Surrogate-model predictions

Crystal; Functional; Remark; Work of separation [J m-2]
Cmce Ga(001) on Fd-3m Ge(110); ML-r2SCAN+rVV10; this method failed a lab check: work of separation; 1.5
PrPt₂(110) (Fd3̄m)/CsBr(110) (Pm3̄m) interface; ML-r2SCAN+rVV10; this method failed a lab check: work of separation; 0.7
Pm-3m TbZn(111) on P63/mmc AuSn(10-10); ML-r2SCAN+rVV10; -; 2.6
Na₄OI₂(001) (I4/mmm)/Ga₃PO₇(112̄0) (R3m) interface; ML-r2SCAN+rVV10; -; 0.9
TiAl₃(101) (I4/mmm)/Hf₂Si(211) (I4/mcm) interface; ML-r2SCAN+rVV10; -; 3.4
CdSe(0001)A (P6₃mc)/GaSb(111)B (F4̄3m) interface; ML-r2SCAN+rVV10; -; 1.4
LuPd(110) (Pm3̄m)/Li(111) (Im3̄m) interface; ML-r2SCAN+rVV10; -; 1.5
ThGe(100) (Fm3̄m)/TaN(112̄0) (P6̄m2) interface; ML-r2SCAN+rVV10; -; 2.9
Ti(0001) bonded to Ti-ended Ti₃AlC₂(0001) (312 MAX structure); ML-r2SCAN+rVV10; this method has passed no lab check, and failed one on pairs that react; 4.1
R-3c LaCuO3(01-12) on I-42m Cu2ZnSiTe4(001); ML-r2SCAN+rVV10; this method failed a lab check: work of separation; 1.1
Ni₂In₃(101̄0) (P3̄m1)/Ag₂BaS₂(101̄1) (P3̄m1) interface; ML-r2SCAN+rVV10; this method failed a lab check: work of separation; 1.1
P63/mcm Zr5Si3(10-10) on Fd-3m MgAl2O4(110); ML-r2SCAN+rVV10; this method failed a lab check: work of separation; 2.1
Ca(111) (Fm3̄m)/MgAl₂C₂(0001) (P3̄m1) interface; ML-r2SCAN+rVV10; this method failed a lab check: work of separation; 0.8
Pd₂Si(0001) (P6̄2m)/PtCoO₂(011̄2) (R3̄m) interface; ML-r2SCAN+rVV10; -; 2.2
Cu₂GeTe₃(010) (Imm2)/MgSe(100) (Fm3̄m) interface; ML-r2SCAN+rVV10; this method failed a lab check: work of separation; 0.3
NbRu(110) (P4/mmm)/V(110) (Im3̄m) interface; ML-r2SCAN+rVV10; -; 5.5
Pd₃Te₂(010) (Cmcm)/YP(100) (Fm3̄m) interface; ML-r2SCAN+rVV10; -; 1.6
Be(101̄1) (P6₃/mmc)/Sc₅Si₃(0001) (P6₃/mcm) interface; ML-r2SCAN+rVV10; -; 2.6
ThN(111) (Fm3̄m)/Cs(110) (Im3̄m) interface; ML-r2SCAN+rVV10; -; 0.8
Pt(001) bonded to CaO(110) (rock salt structure); ML-r2SCAN+rVV10; this method failed a lab check: a work of adhesion's change between two substrates; 2.1
ZnTe(111)A (F4̄3m)/KLaS₂(0001) (R3̄m) interface; ML-r2SCAN+rVV10; -; 0.3
ThTe(110) (Pm3̄m)/HfW₂(110) (Fd3̄m) interface; ML-r2SCAN+rVV10; -; 3.2
Pt₂Ge(101̄0) (P6̄2m)/BAs(110) (F4̄3m) interface; ML-r2SCAN+rVV10; this method failed a lab check: work of separation; 2.2
Bi₂O₂Se(103) (I4/mmm)/CsPbBr₃(110) (Pm3̄m) interface; ML-r2SCAN+rVV10; -; 0.4
Ti₄O₅(100) (I4/m)/TaB(010) (Cmcm) interface; ML-r2SCAN+rVV10; -; 3.6
P63/mmc MoTe2(0001) on I4/mmm Ba2ZrO4(001); ML-r2SCAN+rVV10; -; 0.4
Co(0001) (P6₃/mmc)/LaRh(010) (Cmcm) interface; ML-r2SCAN+rVV10; -; 2.6
Ca(111) (Fm3̄m)/V₂AlC(101̄0) (P6₃/mmc) interface; ML-r2SCAN+rVV10; -; 1.8
Ag(110) (Fm3̄m)/Bi₁₂SiO₂₀(110) (I23) interface; ML-r2SCAN+rVV10; this method failed a lab check: work of separation; 0.9
Cr₅B₃(001) (I4/mcm)/NaLuS₂(101̄4) (R3̄m) interface; ML-r2SCAN+rVV10; this method failed a lab check: work of separation; 2.1
ZrSi₂(001) (Cmcm)/Ir₂Si(010) (Pnma) interface; ML-r2SCAN+rVV10; -; 4
WB₂(0001) (P6₃/mmc)/PtS₂(0001) (P3̄m1) interface; ML-r2SCAN+rVV10; this method failed a lab check: work of separation; 2.8